# Estimates from a network trained on simulations for known or invented materials (not calculations)

crystal	symmetry	functional	static dielectric constant κ
C₁₂H₈ClNO₅S	P1̄	ML-PBE0	4.05
Ga₂Ge₃Mg₃O₁₂	Ia3̄d	ML-r²SCANh	16.3
RbHSO4	P21/c	ML-r²SCAN	5.30
O₈ScV₃	I2₁2₁2₁	ML-PBEsol+U	19.6
fresnoite-type Ba₂Ge₂O₈Ti	P4bm	ML-r²SCAN	13.3
I₂TeW₂	Cmcm	ML-r²SCAN and HSE06	10.9
Bi₂Cr₃In₂O₁₅	Pmm2	ML-r²SCAN and HSE06	16.2
Ac2Ge2O7	Pnma	ML-GGA-PBEsol	13.9
Cu3B2(PO4)4	P21/c	ML-r²SCAN and HSE06	6.06
Gd₃O₂₄Y₁₃	C2	ML-r²SCAN and HSE06	12.7
GaNaSe₂	I4̄2d	ML-r²SCANh	8.4
AgScTe₂	P4̄2₁m	ML-r²SCAN and r²SCAN+rVV10	23.8
PtSe₆Sr₄	R3̄c	ML-r²SCAN	14.5
GaHf₂In₇Na₂O₁₇	P2₁	ML-r²SCAN	14.6
SrAlInAs3	Pc	ML-r²SCANh	14.9
As₃O₁₂TaZr	R3c	ML-r²SCAN	10.7
pyrochlore Hg₂Nb₂O₇	-	ML-r²SCAN and HSE06	180
CoCu₂O₇Ra₂Y	Pmmm	ML-r²SCAN+U and HSE06	17.2
GaOPSr	Pca2₁	ML-r²SCAN	12.0
BaF2O2	I41/amd	ML-r²SCAN	10.6
MnSe₂Zn	I4̄2d	ML-r²SCAN	8.9
BN₆TiVZn₃	P2₁	ML-r²SCAN	15.2
O₁₂Pb₄Pd₃Ti	P1	ML-r²SCAN	48.4
H₂ITl	Pmmn	ML-r²SCAN and r²SCAN+rVV10	16.0